amorphous Si3Se74S23; ML-r2SCAN (remark: a learned potential made the glass); static relative permittivity: 6.83
La2MoO6 [Ccce], (110) surface; ML-RPBE; ΔE_H (RPBE): 0.02 eV